Estimated by a model fitted to DFT

- cubic Pd3Sn(110) grown on monoclinic Gd3BiO3(100): ML-estimated r2SCAN+rVV10 (remark: this method failed a lab check: work of separation) interfacial work of separation 2.2 J m-2
- P63/mmc Pt2B(0001) on Fd-3m ZrW2(110): ML-estimated r2SCAN+rVV10 interfacial work of separation 5.2 J m-2
- Ir(111) on a LiYF4(101) substrate: ML-estimated r2SCAN+rVV10 (remark: this method failed a lab check: a work of adhesion's change between two substrates) interfacial work of separation 0.6 J m-2
- I4/mcm CoSn2(110) on P4/nmm NdSF(001): ML-estimated r2SCAN+rVV10 (remark: this method failed a lab check: work of separation) interfacial work of separation 0.8 J m-2
- orthorhombic Ir3Si4(100) grown on tetragonal BaTiO3(100): ML-estimated r2SCAN+rVV10 (remark: this method failed a lab check: work of separation) interfacial work of separation 2 J m-2
- Al3Sc(111) on a VN(110) substrate: ML-estimated r2SCAN+rVV10 (remark: this method has passed no lab check, and failed one on pairs that react) interfacial work of separation 2.9 J m-2
- cubic MgAl2O4(110) grown on B1 LiF(100): ML-estimated r2SCAN+rVV10 interfacial work of separation 0.6 J m-2
- orthorhombic NiGe(101) grown on cubic MgAg(100): ML-estimated r2SCAN+rVV10 interfacial work of separation 2.3 J m-2